Approximate values from a learned model for materials that may not exist

Ti2AlC(0001) on a MoSe2(0001) substrate / ML-r²SCAN+rVV10 with HSE06 band edges (remark: this method failed a lab check) / electron barrier: 0.60 eV
R-3m Y2C(0001) on Pa-3 FeS2(100) / ML-r²SCAN+rVV10 with HSE06 band edges (remark: this method failed a lab check) / electron barrier: 0.41 eV
Pd5B2(100) on a WSe2(0001) substrate / ML-r²SCAN+rVV10 with HSE06 band edges (remark: this method failed a lab check) / electron barrier: 0.59 eV
Pm-3m TmTl(100) on P4/nmm SrHCl(001) / ML-r²SCAN+rVV10 with HSE06 band edges (remark: this method failed a lab check; 4f levels left out) / electron barrier: 0.61 eV
Sn(100) on a SiC2N4(111) substrate / ML-r²SCAN+rVV10 with HSE06 band edges (remark: this method failed a lab check) / electron barrier: 3.10 eV
Pd2B(010) on a RbLuO2(0001) substrate / ML-r²SCAN+rVV10 with HSE06 band edges (remark: this method failed a lab check) / electron barrier: 4.37 eV
NbPd3(001) on a hexagonal Si3N4(10-10) substrate / ML-r²SCAN+rVV10 with HSE06 band edges (remark: this method failed a lab check) / electron barrier: 3.43 eV
Ru(0001) on a Sb2TeSe2(0001) substrate / ML-r²SCAN+rVV10 with HSE06 band edges (remark: this method failed a lab check) / electron barrier: -0.23 eV